Estimates, from a fitted model

For each compound: ML-estimated volume per atom [Å³ per atom]; ML-estimated formation enthalpy [eV atom⁻¹]
O8Rb2Te2U: 18.9 -2.12
IrSiTh: 19.9 -1.11
CuMg2Th: 22 -0.14
CdCo4Np2Se13Zn: 22 -0.72
Cs2PuCl5.7Br0.3: 33 -2.25
Al8Ni4U: 14.8 -0.52
Co25Pu6Te27: 21 -0.43
Cu2Te3U: 26 -0.62
SSbU: 23 -1.28
UH7SbC7O4: 12.5 -0.59
NpO4Sm3: 15.6 -3.16
ThMn0.22Cd0.78Se3: 26 -1.46
Al8Ga4Th (space group #139): 18.3 -0.19
BPd3Th: 15.4 -0.70
IrO11Rb2U3: 16.1 -2.85
ThGeRu2: 17.8 -0.65